1. Ti2Y2O5S2 in I4/mmm, no. 139, temp. 300 K: ML-DFT (r2SCAN) tunnelling percent of conductivity 8.4
2. NiTe2(0001)/CaPtF6(01-12) interface: ML-r2SCAN+rVV10 shortest distance across 2.79 Å
3. NbRu(101) contact to rhombohedral LaAlO3(01-12): ML-r2SCAN+rVV10 with HSE06 band edges (remark: this method failed a lab check) hole barrier 3.39 eV
4. BaIr4In6 in I-42m: ML-DFT (r2SCAN) sunlight absorbed by an opaque piece 47.9 %